Estimated by a model fitted to DFT

compound & symmetry & system & method & migration barrier [eV] \\
\hline
ordered ferroelectric HZO & Pc & N_{i} diffusion, +1 charge state & ML-r2SCAN & 1.37 \\
β-gallium(III) oxide & C2/m & Pd_{i} diffusion, neutral & ML-predicted r2SCAN & 0.36 \\
GaAs & F-43m & Ag migration by the interstitial mechanism, zinc-blende, charge +2 & ML-predicted r2SCAN & 0.43 \\
3C-silicon carbide & F-43m & Hf_{i} diffusion, +1 charge state & surrogate r2SCAN & 1.8 \\
orthorhombic nickel monosilicide & Pnma & diffusion of Si-site Sb via Si vacancies & surrogate r2SCAN & 1.75 \\
zinc blende boron arsenide & F-43m & diffusion of B-site Ni via B vacancies, +2 charge state & surrogate r2SCAN & 3.71 \\
bixbyite scandia & Ia-3 & diffusion of Sc-site Ca via Sc vacancies, -4 charge state & ML-estimated r2SCAN & 2.54 \\
bulk 2H-tungsten diselenide & P6_3/mmc & Cd_{i} diffusion, neutral & ML-estimated r2SCAN & 1.12 \\